We used a machine-learned model to estimate what the named method would give for every value below; these are not calculations or measurements. Some random noise has been added.

If you need the film-substrate work of separation (including relaxation, with the impurity remaining on the surface where it is more stable) for an overlayer of Mg(0001) on B-ended VB2(0001) (aluminium diboride structure) with 0.42 ML of C at the buried interface (remark: not checked against measurements), estimated r2SCAN gives about 2.03 J/m2.
The estimated HSE06 value of the association energy (energy released on pairing, with all species neutral) for the Ru_Ge substitutional defect directly beside the S interstitial in SiGe (F-43m) is 1.43 eV.
Density functional theory with estimated r2SCAN puts the segregation energy (negative when the best interface site is more stable than a site inside the semiconductor) for an interface between PdGe (MnP type) and Ge(111) containing the S_i defect (remark: an idealized interface) at -3.3 eV.
Within the estimated r2SCAN approximation, the interfacial segregation energy for an extra Ru atom between lattice sites at the boundary between Si(111) and a film of Pt2Sn3 (remark: an idealized interface) takes the value -1.6 eV.
We report the estimated r2SCAN segregation energy (dopant energy at the best interface site minus that inside the semiconductor) for an extra C atom between lattice sites placed at the Ni2Si-on-Ge(110) interface (remark: an idealized interface) as -2.8 eV.
Note on an interface between IrO2 and Si(001) containing P on a host lattice site (remark: an idealized interface): interface segregation energy (referenced to the dopant inside the semiconductor, negative if the best interface site attracts it) with estimated r2SCAN is -1.4 eV.
If you need the relaxed interfacial work of separation for Cu(001) on NiSi(011) (MnP structure) with 2/3 ML of F where the two meet (remark: not checked against measurements), estimated r2SCAN gives 0.2 J/m².
Estimated HSE06 predicts the binding energy (separated minus paired, all defects neutral) for a single Pd adatom adjacent to the B adatom in monolayer MoTe2 to be 1.44 eV.
What does estimated HSE06 give for the defect-defect binding energy of a complex of the Cu_i defect and the Pt_i defect at nearest-neighbour separation in zinc-blende ZnTe (remark: all defects neutral)? 1.2 eV.
With the estimated HSE06 functional, the neutral complex binding energy for the nearest-neighbour pair of Si at a site normally held by O and C occupying one O site in SnO2 works out to about 2.60 eV.
The estimated r2SCAN functional places the segregation energy (dopant energy at the best interface site minus that inside the semiconductor) for an interstitial Ru atom sitting between the La film and the SiGe(110) surface (remark: an idealized interface) at -1.5 eV.
The segregation energy (dopant energy at the best interface site minus that inside the semiconductor) that estimated r2SCAN assigns to interstitial Zr at the interface of SiGe(001) with an overlayer of CoSi (remark: an idealized interface) is about -2.7 eV.
In the estimated HSE06 description of the nearest-neighbour pair of the Hf interstitial and S occupying one O site in zircon, ZrSiO4, the neutral-state binding energy is 0.9 eV.
Note on ZrO2(001) (tetragonal zirconia structure) covered first with a sheet density of 9.0e14 B atoms per cm² and then with Pt(111) (remark: not checked against measurements): work of separation with estimated r2SCAN is 1.7 J/m².
Using estimated HSE06, we find that the pair binding energy (energy of the isolated neutral defects minus that of the neutral pair) for interstitial Ag and Ag occupying one B site on neighbouring sites in bulk hexagonal BN is 5.6 eV.
Within the estimated HSE06 approximation, the defect-pair binding energy for a pair of adjacent defects in GeO2 (P3121) comprising Sb occupying one Ge site and C occupying one O site (remark: all defects neutral) takes the value about 2.84 eV.
In the case of interstitial O and an extra Cr atom between lattice sites on neighbouring sites in germanium, the pair binding strength (energy by which the neutral pair lies below its separate neutral constituents) from estimated HSE06 is 0.47 eV.
Entry for a vacancy on the Al sublattice in the first coordination shell of the Pd_Al substitutional defect in AlN: estimated HSE06 binding energy (energy released when two neutral defects form a neutral pair) = about 1.5 eV.
